| Compound | Space group | Case | Functional | Remark | ε(0/+) − E_v [eV] |
|---|---|---|---|---|---|
| CaTi2O5 | Pbam, orthorhombic | interstitial hydrogen atom | ML-HSE06 hybrid DFT | further charges may be stable | 3.8 |
| Ag3NbS4 | P-43m, cubic | scandium atom occupying a silver lattice site | ML-HSE06 hybrid DFT | further charges may be stable | 1.1 |
| MgZnS2 | Pna21 | interstitial S | ML-HSE06 hybrid DFT | further charges may be stable | 0.6 |
| C4H6AgN3 | I-42d, tetragonal | oxygen atom occupying a nitrogen lattice site | ML-r2SCAN+rVV10 with HSE06 band edges | further charges may be stable | 2.1 |
| Mg3Sb2 | I41/acd | Sb vacancy | ML-HSE06 hybrid DFT | further charges may be stable | 1.2 |
| Sr2SiO4 | Cm | F on O's site | ML-r2SCAN with HSE06 band edges | further charges may be stable | 5.1 |
| Mg2ScNbO6 | R3, rhombohedral | zinc atom occupying a magnesium lattice site | ML-HSE06 hybrid DFT | further charges may be stable | 1.0 |
| RuSi4P4 | P1, triclinic | phosphorus vacancy defect | ML-HSE06 hybrid DFT | further charges may be stable | 1.0 |
| MgSe2O5 | Pbcn | Ni on Mg's site | ML-r2SCAN with HSE06 band edges | further charges may be stable | 0.5 |
| K2TeO3 | P-3, trigonal | interstitial hydrogen atom | ML-DD-RSH-CAM | further charges may be stable | 4.5 |
| ScNbO4 | Pnc2, orthorhombic | iron atom occupying a scandium lattice site | ML-HSE06 hybrid DFT | further charges may be stable | 0.9 |
| corundum-type In2S3 | - | chlorine atom occupying a sulfur lattice site | ML-r2SCAN with HSE06 band edges | further charges may be stable | 1.4 |
| CsInSe4 | P212121, orthorhombic | fluorine atom occupying a selenium lattice site | ML-r2SCAN+rVV10 with HSE06 band edges | further charges may be stable | 0.7 |
| ZnSe | F-43m | Ca on Zn's site | ML-r2SCAN with HSE06 band edges | further charges may be stable | 0.0 |
| Au3SnP7 | P21/m, monoclinic | sulfur atom occupying a phosphorus lattice site | ML-r2SCAN with HSE06 band edges | further charges may be stable | 0.4 |
| Zn2V2O7 | C2/c, monoclinic | lithium atom occupying a zinc lattice site | ML-HSE06 hybrid DFT | further charges may be stable | 0.6 |
| BaVSbO6 | P-31c, trigonal | oxygen interstitial | ML-r2SCAN with HSE06 band edges | further charges may be stable | 1.4 |
| Li2O3 | Fdd2, orthorhombic | europium atom occupying a lithium lattice site | ML-DD-RSH-CAM | further charges may be stable | 4.9 |
| SrS | Fm-3m, cubic | nitrogen atom occupying a sulfur lattice site | ML-DD-RSH-CAM | further charges may be stable | 1.5 |
| ordered ZnSnAs0.5P1.5 | C2, monoclinic | antimony atom occupying a tin lattice site | ML-DD-RSH-CAM | further charges may be stable | 1.3 |
| ordered HgGeAs0.5P1.5 | C2, monoclinic | lanthanum atom occupying a mercury lattice site | ML-r2SCAN with HSE06 band edges | further charges may be stable | 0.5 |
| MgSnTeO6 | P-31c, trigonal | oxygen vacancy defect | ML-r2SCAN with HSE06 band edges | further charges may be stable | 2.1 |
| Ba3Sb4Se9 | P21/c | interstitial Se | ML-r2SCAN+rVV10 with HSE06 band edges | further charges may be stable | 0.3 |
| Cd4OS3 | Pmn21, orthorhombic | neodymium atom occupying a cadmium lattice site | ML-r2SCAN with HSE06 band edges | further charges may be stable; 4f levels left out | 1.8 |